Crystal & Space group & Functional & Incompressibility K [GPa] \\
\hline
Ni₂YBaP₂ & Immm & ML-r2SCAN meta-GGA & 91 \\
Sr2ZnSbAs & Cmc21 & ML-r2SCAN+rVV10 & 42 \\
Fe₄Gd₂SiGeC₂ & P1̄ & ML-r2SCAN meta-GGA & 120 \\
Pd₈Ni₁₀Fe₇Zn₇ & I4/mmm & ML-r2SCAN meta-GGA & 175 \\
Au₈PtNiZn₆ & F4̄3m & ML-r2SCAN meta-GGA & 145 \\
Cs2Rb4Pd9S6 & I-4m2 & ML-r2SCAN meta-GGA & 31 \\
Zr₂Sb & Pnma & ML-r2SCAN meta-GGA & 113 \\
Al₃RhZr₃Ge₂ & P6̄2m & ML-r2SCAN meta-GGA & 136 \\
Sc4CoZn3 & P4/mmm & ML-r2SCAN meta-GGA & 85 \\
TlO₂ & C2/c & ML-r2SCAN meta-GGA & 94 \\
SnReTl₂Te₂S₂ & P2₁ & ML-r2SCAN meta-GGA & 23 \\
Y3Mg2Os & P4/mmm & ML-r2SCAN meta-GGA & 54 \\
ScZn₅Ge₂BiS₁₂ & P312 & ML-r2SCAN meta-GGA & 54 \\
RuPd₆Sn₂CoNbY₂ & P2₁/m & ML-r2SCAN meta-GGA & 142 \\
manganese pyrovanadate (Mn₂V₂O₇) & C2/c & ML-r2SCAN meta-GGA & 72 \\
Sr2CuSnB4O12 & P2/m & ML-r2SCAN meta-GGA & 84 \\
C₁₂I₁₀Br₂ & C2/c & ML-r2SCAN+rVV10 & 14 \\
Ag₂SrSiSe₃S & P1 & ML-r2SCAN+rVV10 & 43 \\
CuTi₃Sn₂As₆O₂₄ & R3 & ML-r2SCAN+U & 43 \\
Hf₆C₃O₂N & C2/m & ML-r2SCAN meta-GGA & 241 \\
Ni₂ScSiB & I4mm & ML-r2SCAN meta-GGA & 181 \\
Ru₃Fe₂Ta₂ & I4/mmm & ML-r2SCAN meta-GGA & 240 \\
NbNiAs & Cmcm & ML-r2SCAN meta-GGA & 195 \\
Li3Mn8NbGa4Pt8 & R-3 & ML-r2SCAN meta-GGA & 131 \\
BiY₂Sb & R3̄m & ML-r2SCAN+rVV10 & 63 \\
BeCu₂GeS₄ & I4̄ & ML-r2SCAN+rVV10 & 89 \\
In8Ga2P & P4/mmm & ML-r2SCAN meta-GGA & 44 \\
Ga₆MnCu₅O₁₃ & P6̄m2 & ML-r2SCAN+U & 171 \\
Y₁₄Cd₃Ga₉H₉Pd₃ & Imm2 & ML-r2SCAN meta-GGA & 79 \\
Se₂H₆N₈O₃Ti & P2₁/c & ML-r2SCAN+rVV10 & 23 \\
YZn12 & I4/mmm & ML-r2SCAN meta-GGA & 94 \\
CrNb₂B₂ & P4/mbm & ML-r2SCAN meta-GGA & 274 \\